These calculated values have been blurred a little, so none is exact

cubic Y2O3, Ge on Y's site next to a vacancy of O by approximate HSE06 => binding energy of the neutral pair 2.28 eV
hexagonal La2O3 [P-3m1], empty O lattice site adjacent to a vacancy on the O sublattice by approximate HSE06 => defect-pair binding energy for v_O(+1) + v_O(+2) → v_O–v_O(+3) 0.03 eV
h-BN [P63/mmc], Mg substituting for B next to substitutional Si on the B site by approximate HSE06 => fixed-charge binding energy for Mg_B(0) + Si_B(+1) → Mg_B–Si_B(+1) 0.8 eV
crystalline InGaZnO4, with Ga and Zn ordered in rows, Al on Ga's site next to Hf on In's site by approximate HSE06 => binding energy (positive if they attract) (between neutral defects) -0.11 eV
zinc-blende GaAs [F-43m], 1NN complex of B occupying one Ga site with a single In atom replacing Ga by approximate HSE06 => binding energy (positive if they attract) (B_Ga(0) + In_Ga(0) → B_Ga–In_Ga(0)) 0.17 eV
β-Ga2O3, vacant Ga site next to an O vacancy by approximate HSE06 (remark: v_Ga–v_O can rearrange into a lower defect; the host may rearrange around v_Ga(-2); v_Ga can rearrange into a lower defect) => binding energy of the complex formed via v_Ga(-2) + v_O(+2) → v_Ga–v_O(0) 3.28 eV
α-Al2O3, substitutional F on the O sublattice paired with a Ge atom occupying an Al site by approximate HSE06 (remark: some electrons of F_O–Ge_Al(-3) may be the host's own) => binding energy (positive if they attract) (F_O(-1) + Ge_Al(-2) → F_O–Ge_Al(-3)) 2.36 eV
CaF2 [Fm-3m], vacancy on the F site beside La on the Ca site by approximate HSE06 (remark: La_Ca–v_F(+2) is lower with its parts further apart) => binding energy of the pair in charge state +2 -0.83 eV
4H-SiC [P63mc], S_C-V_C complex by approximate HSE06 => complex binding energy with E_F at mid-gap 0.75 eV
zircon, ZrSiO4, single La atom replacing Zr in the first coordination shell of one N atom in place of a host O atom by approximate HSE06 (remark: La_Zr–N_O(+5) may not be converged; the host may rearrange around La_Zr–N_O(+5); N_O(+5) can rearrange into a lower defect; N_O(+5) may not be converged; the host may rearrange around N_O(+5)) => binding energy when E_F lies at the valence band's top 0.87 eV
wurtzite GaN, Sc-on-Ga substitution as a nearest neighbour of Si occupying one Ga site by approximate HSE06 => neutral complex dissociation energy -0.02 eV
β-Si3N4, C substituting for Si adjacent to a vacant N site by approximate HSE06 (remark: C_Si–v_N can rearrange into a lower defect) => complex binding energy, C_Si(-1) + v_N(-1) → C_Si–v_N(-2) 2.89 eV
hafnon (HfSiO4), Si on the Hf sublattice and a single B atom replacing Si on neighbouring sites by approximate HSE06 => binding energy (positive if they attract) (B_Si(-1) + Si_Hf(-2) → B_Si–Si_Hf(-3)) -0.16 eV
zinc-blende ZnSe, vacant Se site paired with the Zn vacancy by approximate HSE06 => fixed-charge binding energy (q = -2) 1.06 eV
α-quartz SiO2, complex of the Si vacancy and Ge occupying one Si site at nearest-neighbour separation by approximate HSE06 (remark: Ge_Si–v_Si(-1) may not be converged; Ge_Si–v_Si can rearrange into a lower defect) => binding energy for Ge_Si(0) + v_Si(-1) → Ge_Si–v_Si(-1) 1.09 eV
bixbyite Sc2O3, zirconium at a scandium site beside silicon in place of one scandium atom by approximate HSE06 => complex binding energy for total charge +2 -0.59 eV